At the ML-r2SCAN with HSE06's shift level, a-Te-Bi-W-O (cation ratio Te:Bi:W = 55:27:18) (remark: a learned potential made the glass; this method failed a lab check) shows an estimated Tauc gap of 3.6 eV.

At the ML-r2SCAN with HSE06's shift level, amorphous Si70La21Al9 oxide (remark: a learned potential made the glass; this method failed a lab check) shows an estimated Tauc gap of 6.6 eV.

At the ML-r2SCAN with HSE06's shift level, amorphous germanium-arsenic-antimony-tellurium (36 at.% Ge, 28 at.% As, 15 at.% Sb and 21 at.% Te) (remark: a learned potential made the glass; this method failed a lab check) shows an estimated Tauc gap of 0.3 eV.

At the ML-r2SCAN with HSE06's shift level, amorphous Y-doped ZrO₂ (11 cation % Y) (remark: a learned potential made the glass; this method failed a lab check) shows an estimated Tauc gap of 5.1 eV.

According to ML-r2SCAN with HSE06's shift, amorphous Zr43Al37Si13Ti7 oxynitride with 53% N (remark: a learned potential made the glass; this method failed a lab check) has an estimated Tauc gap of 3.3 eV.

According to ML-r2SCAN with HSE06's shift, amorphous arsenic-tellurium (33 at.% As and 67 at.% Te) (remark: a learned potential made the glass; this method failed a lab check) has an estimated Tauc gap of 0.6 eV.

At the ML-r2SCAN with HSE06's shift level, amorphous Si45Al38La13Sr4 oxide (remark: a learned potential made the glass; this method failed a lab check) shows an estimated Tauc gap of 6.6 eV.

According to ML-r2SCAN with HSE06's shift, amorphous Ta89Bi11 oxide (remark: a learned potential made the glass; this method failed a lab check) has an estimated Tauc gap of 4.5 eV.

According to ML-r2SCAN with HSE06's shift, a-Te-Sr-O (cation ratio Te:Sr = 60:40) (remark: a learned potential made the glass; this method failed a lab check) has an estimated Tauc gap of 3.8 eV.

At the ML-r2SCAN with HSE06's shift level, amorphous In39Te61 (remark: a learned potential made the glass; this method failed a lab check) shows an estimated Tauc gap of 0.9 eV.

According to ML-r2SCAN with HSE06's shift, a-Te-La-O (cation ratio Te:La = 74:26) (remark: a learned potential made the glass; this method failed a lab check) has an estimated Tauc gap of 3.8 eV.

According to ML-r2SCAN with HSE06's shift, amorphous bismuth-antimony-sulfur (13 at.% Bi, 47 at.% Sb and 40 at.% S) (remark: a learned potential made the glass; this method failed a lab check) has an estimated Tauc gap of 0.7 eV.

According to ML-r2SCAN with HSE06's shift, amorphous germanium-arsenic-antimony (69 at.% Ge, 9 at.% As and 22 at.% Sb) (remark: a learned potential made the glass; this method failed a lab check) has an estimated Tauc gap of 0.3 eV.

At the ML-r2SCAN with HSE06's shift level, amorphous Si41Zr37Hf22 oxide (remark: a learned potential made the glass; this method failed a lab check) shows an estimated Tauc gap of 5.6 eV.

At the ML-r2SCAN with HSE06's shift level, a-(Hf₀.₄₄Si₀.₃Zr₀.₂₆)O₂ (remark: a learned potential made the glass; this method failed a lab check) shows an estimated Tauc gap of 5.5 eV.

At the ML-r2SCAN with HSE06's shift level, a-Si₂₈.₈Zr₆.₂Ca₃.₉O₃₅.₄N₂₅.₇ (remark: a learned potential made the glass; this method failed a lab check) shows an estimated Tauc gap of 3.9 eV.

According to ML-r2SCAN with HSE06's shift, a-In-Si-Al-O (cation ratio In:Si:Al = 58:26:16) (remark: a learned potential made the glass; this method failed a lab check) has an estimated Tauc gap of 3.2 eV.

According to ML-r2SCAN with HSE06's shift, a-(Hf₀.₄₇Ti₀.₃₅Zr₀.₁₈)O₂ (remark: a learned potential made the glass; this method failed a lab check) has an estimated Tauc gap of 4.3 eV.

According to ML-r2SCAN with HSE06's shift, amorphous Ge52Ni30In12Bi6 oxide (remark: a learned potential made the glass; this method failed a lab check) has an estimated Tauc gap of 3.8 eV.

At the ML-r2SCAN with HSE06's shift level, a-Ta-Si-Zr-O (cation ratio Ta:Si:Zr = 46:31:23) (remark: a learned potential made the glass; this method failed a lab check) shows an estimated Tauc gap of 5.0 eV.

According to ML-r2SCAN with HSE06's shift, amorphous Hf54Nb31Bi15 oxide (remark: a learned potential made the glass; this method failed a lab check) has an estimated Tauc gap of 4.1 eV.

According to ML-r2SCAN with HSE06's shift, amorphous indium-arsenic-antimony-tellurium (15 at.% In, 41 at.% As, 9 at.% Sb and 35 at.% Te) (remark: a learned potential made the glass; this method failed a lab check) has an estimated Tauc gap of 0.6 eV.

According to ML-r2SCAN with HSE06's shift, amorphous Ta84Sb16 oxide (remark: a learned potential made the glass; this method failed a lab check) has an estimated Tauc gap of 4.6 eV.

According to ML-r2SCAN with HSE06's shift, a-Te-Pb-Ti-O (cation ratio Te:Pb:Ti = 63:27:10) (remark: a learned potential made the glass; this method failed a lab check) has an estimated Tauc gap of 3.6 eV.

According to ML-r2SCAN with HSE06's shift, amorphous Si77Zn19B4 oxide (remark: a learned potential made the glass; this method failed a lab check) has an estimated Tauc gap of 5.3 eV.

At the ML-r2SCAN with HSE06's shift level, a-Si₂₅.₃Al₇.₉Zr₄.₅O₄₃.₆N₁₈.₇ (remark: a learned potential made the glass; this method failed a lab check) shows an estimated Tauc gap of 4.2 eV.

At the ML-r2SCAN with HSE06's shift level, amorphous Hf62Si23Zr9Sr6 oxide (remark: a learned potential made the glass; this method failed a lab check) shows an estimated Tauc gap of 5.6 eV.

According to ML-r2SCAN with HSE06's shift, amorphous gallium-tellurium-sulfur (13 at.% Ga, 53 at.% Te and 34 at.% S) (remark: a learned potential made the glass; this method failed a lab check) has an estimated Tauc gap of 0.6 eV.

According to ML-r2SCAN with HSE06's shift, amorphous tungsten-strontium-phosphorus-sulfur (34 at.% W, 25 at.% Sr, 8 at.% P and 33 at.% S) (remark: a learned potential made the glass; this method failed a lab check) has an estimated Tauc gap of 2.5 eV.

According to ML-r2SCAN with HSE06's shift, amorphous gallium-antimony-tellurium-selenium (13 at.% Ga, 12 at.% Sb, 28 at.% Te and 47 at.% Se) (remark: a learned potential made the glass; this method failed a lab check) has an estimated Tauc gap of 0.9 eV.

At the ML-r2SCAN with HSE06's shift level, amorphous Si76Li13B11 oxide (remark: a learned potential made the glass; this method failed a lab check) shows an estimated Tauc gap of 7.6 eV.

At the ML-r2SCAN with HSE06's shift level, amorphous Se92Na8 oxide (remark: a learned potential made the glass; this method failed a lab check) shows an estimated Tauc gap of 4.2 eV.